formula, symmetry, system, method, remark, result
amorphous Sb37Ag21Se42, -, -, ML-r2SCAN+rVV10, a learned potential made the glass, formation energy E_f -0.08 eV per atom
Zn2WO5, Pc, -, ML-DFT-r2SCAN, -, CBM effective mass 1.45 m₀
ordered CaTe0.5S0.5, R-3m, -, ML-r2SCAN+rVV10, -, K0 50.5 GPa
iron dinitrate (Fe(NO3)2), P21/c, (001) surface plane, ML-r2SCAN+U, -, surface formation energy 0.36 J/m2
Sr2BaBiP, P4/mmm, -, ML-r2SCAN+rVV10, -, shear modulus G 24.1 GPa
Ga2CuWO6, P21/m, -, ML-r2SCANh, -, formation enthalpy -1.82 eV per atom
LiCuMnO4, Imma, -, ML-r2SCAN+U, -, predicted VBM–CBM gap 0.71 eV
P4/nmm bismuth oxybromide (001) with a R-3c gallium fluoride (01-12) overlayer, -, -, ML-r2SCAN+rVV10 with HSE06 band edges, -, valence band offset Ev(GaF3) − Ev(BiOBr) -4.84 eV
Ba3Ga2TiO8, P-3m1, -, ML-DFT-r2SCAN, -, CBM effective mass 3.7 m₀
Cd3CoSe4, Pmc21, -, ML-DFT-r2SCAN, -, shear modulus G 16.5 GPa
amorphous Ni54Si35Sr11 oxynitride with 8% N, -, -, ML-DFT-r2SCAN, a learned potential made the glass, energy of formation -2.43 eV per atom
monolayer ZrNCl on Cu(110), -, -, ML-r2SCAN+rVV10, -, work of adhesion W_adh for rigid separation 0.51 J/m2
ScYO3, Pnma, -, ML-r2SCAN+U, without LO-TO splitting, highest Γ-point phonon frequency 669 cm-1
P63/mmc vanadium phosphide (10-10)/P21/c zirconia(111) interface, -, -, ML-r2SCAN+rVV10 with HSE06 band edges, this method failed a lab check, Schottky barrier Φn 1.33 eV
Ca2Pd6Si, P-3m1, -, ML-DFT-r2SCAN, -, bare plasma frequency ωpl 4.12 eV
CuMg30AlMn8N32, P1, -, ML-r2SCANh, -, formation enthalpy -0.85 eV per atom